Surrogate-model predictions

anti-ThCr2Si2-type La2BiO2(101) on rhombohedral NaInSe2(10-11) | ML-estimated r2SCAN+rVV10 (remark: this method failed a lab check: work of separation) | work of separation W_sep: 1 J/m^2
L12-ordered CuAu3(111) on orthorhombic SrZnO2(001) | ML-estimated r2SCAN+rVV10 (remark: this method failed a lab check: work of separation) | work of separation W_sep: 1.3 J/m^2
antifluorite K2Te(111) on rhombohedral YOF(0001) | ML-estimated r2SCAN+rVV10 | work of separation W_sep: 0.2 J/m^2
ζ-Fe2N-type W2C(010) on rhombohedral LaAlO3(0001) | ML-estimated r2SCAN+rVV10 (remark: this method failed a lab check: work of separation) | work of separation W_sep: 2.2 J/m^2
monoclinic Cu6Sn5(100) on trigonal Ta2C(01-11) | ML-estimated r2SCAN+rVV10 | work of separation W_sep: 2.7 J/m^2
tetragonal MoO2(100) on tetragonal ZrSiSe(001) | ML-estimated r2SCAN+rVV10 | work of separation W_sep: 0.3 J/m^2
orthorhombic NiSi(001) on cubic NbC(100) | ML-estimated r2SCAN+rVV10 | work of separation W_sep: 2.3 J/m^2
full-Heusler Co2FeSi(100) on orthorhombic Sb2Se3(100) | ML-estimated r2SCAN+rVV10 (remark: this method failed a lab check: work of separation) | work of separation W_sep: 1.7 J/m^2
hexagonal YSi2(10-11) on orthorhombic Pd7Se4(110) | ML-estimated r2SCAN+rVV10 | work of separation W_sep: 2.5 J/m^2
Hf(0001) bonded to Mo-terminated cubic perovskite-type SrMoO3(001) | ML-estimated r2SCAN+rVV10 (remark: this method has passed no lab check, and failed one on pairs that react) | work of separation W_sep: 3.8 J/m^2
Fm-3m CaSe(100) on F-43m VFeSb(100) | ML-estimated r2SCAN+rVV10 | work of separation W_sep: 1.4 J/m^2
cubic Ca(100) on hexagonal Hf5Ge3(10-10) | ML-estimated r2SCAN+rVV10 | work of separation W_sep: 1.9 J/m^2
orthorhombic KO(110) on rhombohedral Y6WO12(01-12) | ML-estimated r2SCAN+rVV10 | work of separation W_sep: 1.3 J/m^2
Pnma La2TiO5(001) on R3m BaTiO3(11-20) | ML-estimated r2SCAN+rVV10 | work of separation W_sep: 1.6 J/m^2
cubic LaPt2(111) on rhombohedral La4Ti3O12(01-12) | ML-estimated r2SCAN+rVV10 (remark: this method failed a lab check: work of separation) | work of separation W_sep: 2.4 J/m^2
cubic Ca(100) on tetragonal BaSrTi2O6(110) [perovskite (100)] | ML-estimated r2SCAN+rVV10 (remark: this method failed a lab check: work of separation) | work of separation W_sep: 2.8 J/m^2